Approximate values: calculated results with some random noise added.

For Al_Ge–Si_Ge in rutile germanium dioxide, the binding energy Eb (energy released on pairing) for neutral defects expected from approximate HSE06 is about 0.16 eV.
With approximate r2SCAN (Ansatz, unrelaxed), the electron injection barrier shift for As-doped a-Ti0.50Si0.50/Si contact sample 26 (dopant on Si site 2, layer 2, coordination: 1 Ti + 4 Si) is about -0.15 eV.
Applied to Y_Al–Zn_Al in α-alumina, approximate HSE06 gives the charge-state transition level (0/+1) under the CBM as about 7.5 eV.
Applied to Al_Sc–F_O in cubic scandium oxide (Ia-3, cubic), approximate HSE06 gives the binding energy Eb (energy released on pairing) for (Al_Sc–F_O)⁻¹ formed from Al_Sc⁰ + F_O⁻¹ as -0.27 eV.
In the approximate r2SCAN+rVV10 with HSE06 band edges description of the P-4m2 Si3Ge(110) [diamond structure (100)]/I-4 Cu2ZnSnSe4(100) interface, the conduction-band edge of the film above that of the substrate is about 0.4 eV.
Our approximate r2SCAN+rVV10 with HSE06 band edges estimate of the φBp for the Pm-3n W(110)/Pm-3m SrZrO3(110) contact (remark: this method failed a lab check: a barrier's change between two metals on one substrate) is about 4.09 eV.
Our approximate r2SCAN (VASP, relaxed) estimate of the electron injection barrier shift for C for Si in plane 1 (site 3, with 1 Ni and 3 Si as neighbours) at a contact of amorphous Ni0.50Si0.50 on Si, sample 3 is 0.22 eV.
Evaluating the binding energy Eb (energy released on pairing) for Fermi level at the host's own trapped hole's level for Hf_Ga–N_O in β-gallium oxide with approximate HSE06 gives -2.3 eV.
The entry for V_Pt-mediated Cu_Pt diffusion in platinum records the approximate r²SCAN monovacancy formation energy as about 0.5 eV.
Modelling Te_Si–H_i in silicon with approximate HSE06, one finds that the binding energy Eb (energy released on pairing) for (Te_Si–H_i)⁺¹ formed from Te_Si⁺² + H_i⁻¹ is 1.6 eV.
Density functional theory with approximate HSE06 puts the charge-state transition level (+4/+6) referenced to the VBM for C on O's site next to Mg on Zr's site in monoclinic ZrO2 (P21/c) (remark: the host may rearrange around C_O–Mg_Zr(+6); C_O–Mg_Zr(+6) may not be converged) at about -0.2 eV.
